Estimates for ideal, clean interfaces

We ran ML-estimated r²SCAN+rVV10 on orthorhombic NiGe (101) grown on cubic AlP (111)A (remark: this method failed a lab check: work of separation) and found that its work of separation (WoS) is 1.74 J m-2. We ran ML-estimated r²SCAN+rVV10 on rhombohedral LiPb (01-12) grown on monoclinic TaS₃ (10-1) and found that its work of separation (WoS) is 0.72 J m-2. When cubic Li₂Se (111) grown on cubic CdSe (111)A is calculated with ML-estimated r²SCAN+rVV10, the work of separation (WoS) is 0.63 J m-2. When fluorite-type PtIn₂ (110) grown on hexagonal La (0001) is calculated with ML-estimated r²SCAN+rVV10, the work of separation (WoS) is 2.46 J m-2. We ran ML-estimated r²SCAN+rVV10 on rutile IrO₂ (110) grown on triclinic In₄Sn₃O₁₂ (01-1) (remark: this method failed a lab check: work of separation) and found that its work of separation (WoS) is 2.07 J m-2. We ran ML-estimated r²SCAN+rVV10 on ZrSi2-type HfGe₂ (010) grown on hexagonal WC (10-11) and found that its work of separation (WoS) is 4.34 J m-2. When cubic V₃Sn (111) grown on cubic NiMnSb (111) is calculated with ML-estimated r²SCAN+rVV10, the work of separation (WoS) is 3.89 J m-2. When hexagonal MgB₂ (0001) grown on cubic LiZn (111) is calculated with ML-estimated r²SCAN+rVV10, the work of separation (WoS) is 3 J m-2. We ran ML-estimated r²SCAN+rVV10 on D03 LaMg₃ (111) grown on hexagonal Pt₂B (0001) and found that its work of separation (WoS) is 3.4 J m-2. When Tl (0001) on top of N-terminated Ta₂N (0001) is calculated with ML-estimated r²SCAN+rVV10 (remark: this method has passed no lab check, and failed one on pairs that react), the interfacial cleavage energy is 0.95 J m-2. We ran ML-estimated r²SCAN+rVV10 on La (001) on top of ε-TaN-structured TaN (10−11) (remark: this method has passed no lab check, and failed one on pairs that react) and found that its interfacial cleavage energy is 2.74 J m-2. We ran ML-estimated r²SCAN+rVV10 on cubic TaC (100) grown on δ-ZnCl₂ (110) (remark: this method failed a lab check: work of separation) and found that its work of separation (WoS) is 0.7 J m-2. When La (001) on top of Si₂N₂O (010) is calculated with ML-estimated r²SCAN+rVV10 (remark: this method failed its lab check), the interfacial cleavage energy is 2.66 J m-2. We ran ML-estimated r²SCAN+rVV10 on monoclinic Pt₅Se₄ (001) grown on tetragonal BaHI (001) (remark: this method failed a lab check: work of separation) and found that its work of separation (WoS) is 0.35 J m-2. We ran ML-estimated r²SCAN+rVV10 on cubic Mo₃Ga (110) grown on tetragonal CuAu (001) and found that its work of separation (WoS) is 4.24 J m-2. When tetragonal WSi₂ (001) grown on cubic InAs (100) is calculated with ML-estimated r²SCAN+rVV10 (remark: this method failed a lab check: work of separation), the work of separation (WoS) is 1.77 J m-2. When P42/n Hf3Ge(110) on P63mc GaN(11-20) is calculated with ML-estimated r²SCAN+rVV10 (remark: this method failed a lab check: work of separation), the work of separation (WoS) is 3.85 J m-2. When cubic TiRu (110) grown on hexagonal LiO (0001) is calculated with ML-estimated r²SCAN+rVV10 (remark: this method failed a lab check: work of separation), the work of separation (WoS) is 1.64 J m-2. We ran ML-estimated r²SCAN+rVV10 on CrB-type TaB (111) grown on tetragonal Cu₂HgSiTe₄ (001) (remark: this method failed a lab check: work of separation) and found that its work of separation (WoS) is 1.79 J m-2. When rutile RuO₂ (110) grown on trigonal BeF₂ (10-11) is calculated with ML-estimated r²SCAN+rVV10 (remark: this method failed a lab check: work of separation), the work of separation (WoS) is 0.8 J m-2. We ran ML-estimated r²SCAN+rVV10 on Pd (111) on top of rutile-structured SiO₂ (110) (remark: this method failed a lab check: a work of adhesion's change between two substrates) and found that its interfacial cleavage energy is 0.92 J m-2. When tetragonal TiGa₃ (112) grown on cubic YIr₂ (110) is calculated with ML-estimated r²SCAN+rVV10, the work of separation (WoS) is 3.75 J m-2. We ran ML-estimated r²SCAN+rVV10 on tetragonal Pr₂O₂Te (101) grown on rhombohedral CuInO₂ (01-12) and found that its work of separation (WoS) is 0.98 J m-2. When Fd-3m PrPt2(111) on Fm-3m Cu(100) is calculated with ML-estimated r²SCAN+rVV10, the work of separation (WoS) is 2.88 J m-2.